MgMnAs (P4/nmm)
functional: ML-r2SCAN meta-GGA
plasma frequency: 1.51 eV

amorphous aluminum yttrium zirconium oxide (Al0.6Y0.21Zr0.19O1.595)
functional: ML-r²SCAN+rVV10
remark: a learned potential made the glass
formation energy: -3.45 eV/atom

GaSbGe2O6 (R3)
functional: ML-r²SCAN+U
remark: without LO-TO splitting
highest zone-center phonon frequency: 763 cm⁻¹

amorphous tantalum lanthanum aluminum oxide (Ta0.47La0.41Al0.12O1.97)
functional: ML-r2SCAN meta-GGA
remark: a learned potential made the glass
static dielectric constant: 19.6

Mg2NiAl (P4/mmm), (111) surface
functional: ML-r2SCAN meta-GGA
adsorption energy of O by r2SCAN: -1.98 eV

NaTaO3–Ba0.5Ca0.5TiO3 heterointerface, (001) orientation, at the in-plane lattice constant of SrTiO3
functional: an ML model of a dielectric-dependent hybrid+SOC
remark: this method failed a lab check
electron barrier from the first layer into the second: -0.47 eV

monolayer ZrS3/Ca2N
functional: ML-r²SCAN+rVV10
unrelaxed work of separation: 3.15 J/m²

Ba2InSbO6 (Fm-3m), C on Sb's site
functional: ML-HSE06 hybrid DFT
remark: further charges may be stable
transition level above valence band (0/-1): 1.28 eV